However they are worded, all statements below give machine-learned estimates of the named method's results, not calculations or measurements. Some random noise has been added.

ML-predicted r2SCAN predicts the relaxed work of separation (impurity left on the energetically preferred surface) for the W (110)/TiC (110) interface with 3.8 S atoms per square nanometre (remark: not checked against measurements) to be about 2.7 J/m2.
Property: minimum segregation energy (interface minus semiconductor interior, at the most favourable site); system: B occupying one Si site placed at the amorphous Hf2La2O7-on-Si (100) interface (remark: an idealized interface; a learned potential made the glass); ML-predicted r2SCAN value: about 0.0 eV.
We report the ML-predicted r2SCAN minimum segregation energy (interface minus semiconductor interior, at the most favourable site) for the Li_i defect at the interface that Si (111) forms with Er (remark: an idealized interface) as -0.1 eV.
Evaluating the E_bind (neutral pair from neutral constituents, positive means attraction) for the As–Zr complex (As_O–Zr_i) in θ-aluminum oxide with ML-predicted HSE06 gives 5.3 eV.
For a system consisting of La (111) on Al-terminated Ti3AlC2 (0001) with O at an areal density of 3.8 nm^-2 where the two meet (remark: not checked against measurements), the ML-predicted r2SCAN interfacial work of separation is about 1.58 J/m2.
We report the ML-predicted r2SCAN dopant segregation energy (positive if the dopant prefers the semiconductor interior to every interface site) for an interface between PtGa2 (fluorite type) and Si (111) containing an extra Co atom between lattice sites (remark: an idealized interface) as about -1.9 eV.
At the ML-predicted r2SCAN level, the relaxed adhesion energy (work per area to split the interface, minimized over which surface keeps the impurity) for Re (0001) bonded to NbN (001) with B at a dose of 4.1e14 cm^-2 in between (remark: not checked against measurements) is 3.3 J/m2.
This section concerns an overlayer of Pb (111) on Hf-terminated HfB2 (0001) with N impurities at 1.0e15 cm⁻² at the buried interface (remark: not checked against measurements), whose work of separation (relaxed, with the impurity staying on whichever surface gives the lower energy) in ML-predicted r2SCAN is 1.0 J/m2.
Here the association energy (neutral defects, > 0 is attractive) for arsenic replacing titanium paired with iron replacing titanium in anatase titanium dioxide is given by ML-predicted HSE06 as 3.32 eV.
Method: ML-predicted HSE06; property: pairing energy (positive = bound) for neutral defects; structure: copper on a lattice site neighboring a boron interstitial defect in α-germanium; value: 2.6 eV.
At the ML-predicted r2SCAN+rVV10 level, the film-substrate work of separation (including relaxation, with the impurity remaining on the surface where it is more stable) for HfSiO4 (100) covered first with 2/3 ML of Cl and then with Au (001) (remark: this method failed a lab check: a work of adhesion's change between two substrates) is 0.40 J/m2.
ML-predicted HSE06 total binding energy (neutral cluster relative to all its separate neutral parts, positive if bound) for the Zn2B2V cluster in Si-I: 4.55 eV.
Note that the ML-predicted r2SCAN minimum segregation energy (interface minus semiconductor interior, at the most favourable site) for interstitial vanadium at the interface of Si (110) with an overlayer of YZn3 (remark: an idealized interface) is -1.4 eV.
